A (11-20) slab of MgCN2 (magnesium cyanamide) in R-3m, #166 (from the bulk band edges) was studied in ML-HSE, where its ionization potential equals 6.11 eV.
Sr2BiZrO6 in P2_1/c, #14 was studied in ML-HSE, where its estimated band gap equals 0.00 eV.
Within ML-r²SCAN, MnMo in contact with amorphous Al2O3 (remark: a learned potential made the glass) is found to have a unrelaxed work of separation of 2.36 J/m².
3C-SiC(001) contacted by Gd5Si3 was studied in ML-r2SCAN with HSE06 band edges (remark: this method failed a lab check; 4f levels left out), where its electron barrier equals 0.41 eV.
Within an ML model of the study of adsorption in HSE06 (starting from r2SCAN's structures), the La3Th2In6Ge3Pt9 (11-22) surface in P3m1, #156 is found to have an adsorption energy of OH by HSE06 of -1.49 eV.
TaNb3Se2 in C2/m was studied in ML-optB86b-vdW, where its estimated band gap equals 0.00 eV.
As/P site exchange in In4P3As in P-43m, #215 (charge: 0) was studied in ML-r2SCAN+rVV10, where its energy to exchange two nearby atoms equals -0.05 eV.
Within ML-r²SCAN, Er3Zn2B4 in Pmna (remark: 4f levels left out) is found to have an estimated band gap of 0.00 eV.
a film of Mg(0001) on Ta2Si(101) was studied in ML-r2SCAN+rVV10 (remark: this method failed a lab check), where its work of separation equals 2.42 J/m².
Within ML-r²SCAN, Sn2Te6RhPb4 in P4/mnc, #128 is found to have a formation energy of -0.33 eV per atom.
a-As0.58Hf0.22Se0.2 was studied in ML-r²SCAN (remark: a learned potential made the glass), where its static dielectric constant equals 18.4.
the Ag0.5K0.5NbO3–Y0.5La0.5ScO3 heterointerface grown on CaTiO3(001) was studied in an ML model of a dielectric-dependent hybrid + SOC (remark: this method failed a lab check), where its hole barrier from the first layer into the second equals 0.55 eV.
Within an ML model of the study of adsorption in HSE06+D4 (starting from r2SCAN's structures), the CdGaVO4 (100) surface in Pnma, #62 is found to have an adsorption energy of N by HSE06+D4 of 1.23 eV.
Substitutional Sc on the Rh site in La6RhO12 in R-3, #148 (in the growth that favours it most) was studied in ML-r2SCAN with HSE06 band edges (remark: further charges may be stable), where its formation energy with Fermi level in mid gap equals 1.34 eV.
Within ML-r²SCAN, SrNb3N4 in Pmm2, #25 is found to have a shear modulus of 128 GPa.
Sr3Zn2O5 in C2, #5 (at 300 K) was studied in ML-r²SCAN, where its isotopically pure lattice thermal conductivity equals 2.45 W/(m K).